Estimates for ideal, clean interfaces

Q: What does ML-r2SCAN+rVV10 give for the LaGaO<sub>3</sub> (010)–Li (110) interface (remark: this method failed a lab check: a work of adhesion's change between two substrates)?
A: The work of separation is 3.24 J/m².

Q: What does ML-r2SCAN+rVV10 give for Pnma Ba3GeO(010) on P-1 HfZrO4(001) [baddeleyite (001)]?
A: The work of separation is 1.6 J/m².

Task: estimate the ML-r2SCAN+rVV10 result for β-W (110) grown on TaNi<sub>3</sub> (010).
Answer: work of separation 5.38 J/m²

Task: estimate the ML-r2SCAN+rVV10 result for Ru(0001) on NiSi(011) (MnP structure) (remark: this method has passed no lab check, and failed one on pairs that react).
Answer: work of separation 4.37 J/m²

Q: What does ML-r2SCAN+rVV10 give for Ir<sub>3</sub>Si<sub>4</sub> (100) grown on WC (10-10)?
A: The work of separation is 3.41 J/m².

Task: estimate the ML-r2SCAN+rVV10 result for Mo<sub>5</sub>Ge<sub>3</sub> (101) grown on SnWO<sub>4</sub> (010) (remark: this method failed a lab check: work of separation).
Answer: work of separation 1.63 J/m²

Q: What does ML-r2SCAN+rVV10 give for I4/mcm Ta2Si(211) on I41/amd WB(001)?
A: The work of separation is 4.76 J/m².

Q: What does ML-r2SCAN+rVV10 give for hexagonal La (0001) grown on Pt<sub>5</sub>Se<sub>4</sub> (001)?
A: The work of separation is 2.74 J/m².

Q: What does ML-r2SCAN+rVV10 give for Ti<sub>2</sub>O<sub>3</sub> (01-12) grown on FeP<sub>2</sub> (001) (remark: this method failed a lab check: work of separation)?
A: The work of separation is 2.49 J/m².

Q: What does ML-r2SCAN+rVV10 give for CdTe (100) grown on HfPdSn (100)?
A: The work of separation is 1.85 J/m².

Q: What does ML-r2SCAN+rVV10 give for Cu<sub>3</sub>Au (110) grown on Y<sub>3</sub>TaO<sub>7</sub> (100) (remark: this method failed a lab check: work of separation)?
A: The work of separation is 1.24 J/m².

Task: estimate the ML-r2SCAN+rVV10 result for Fm-3m Al(100) on Pnma Ir2Si(010).
Answer: work of separation 3.98 J/m²

Q: What does ML-r2SCAN+rVV10 give for Pa (101) grown on AgCuS (001) (remark: this method failed a lab check: work of separation)?
A: The work of separation is 3.38 J/m².

Q: What does ML-r2SCAN+rVV10 give for TaNi<sub>2</sub> (001) grown on Mo<sub>3</sub>B<sub>2</sub> (100)?
A: The work of separation is 5.43 J/m².

Task: estimate the ML-r2SCAN+rVV10 result for HgI<sub>2</sub> (001) grown on cubic GeTe (100).
Answer: work of separation 0.31 J/m²

Q: What does ML-r2SCAN+rVV10 give for In (110) grown on PaIr<sub>3</sub> (110)?
A: The work of separation is 3.75 J/m².

Q: What does ML-r2SCAN+rVV10 give for Fm-3m ScAs(100) on I41/a BaMoO4(001) (remark: this method failed a lab check: work of separation)?
A: The work of separation is 1.19 J/m².

Q: What does ML-r2SCAN+rVV10 give for KAlF<sub>4</sub> (102) grown on CdSnAs<sub>2</sub> (101)?
A: The work of separation is 0.27 J/m².

Q: What does ML-r2SCAN+rVV10 give for Sb<sub>2</sub>Te (0001) grown on Y<sub>2</sub>BiO<sub>2</sub> (103)?
A: The work of separation is 0.59 J/m².

Task: estimate the ML-r2SCAN+rVV10 result for Ta<sub>2</sub>Se<sub>3</sub> (10-1) grown on trigonal La<sub>2</sub>O<sub>3</sub> (0001) (remark: this method failed a lab check: work of separation).
Answer: work of separation 0.57 J/m²

Task: estimate the ML-r2SCAN+rVV10 result for CuTe (001) grown on NaCl (100) (remark: this method failed a lab check: work of separation).
Answer: work of separation 0.18 J/m²

Task: estimate the ML-r2SCAN+rVV10 result for W<sub>2</sub>C (101) grown on CaSO<sub>4</sub> (001) (remark: this method failed a lab check: work of separation).
Answer: work of separation 0.96 J/m²

Q: What does ML-r2SCAN+rVV10 give for I4/mcm Hf2Si(001) on P6/mmm HfB2(10-11)?
A: The work of separation is 4.63 J/m².

Q: What does ML-r2SCAN+rVV10 give for Cd (10-11) grown on Mo<sub>3</sub>Ga (111)?
A: The work of separation is 2.82 J/m².